Machine-learning estimates, not calculations

Formula, Space group, System, Functional, Result
SiC, F-43m, "interstitial Ru atoms with charge 0, 3C", surrogate r2SCAN, migration energy 2.24 eV
monoclinic HfO2, -, Be_Hf-F_i pair, surrogate HSE06, pair binding energy at total charge -1 1.98 eV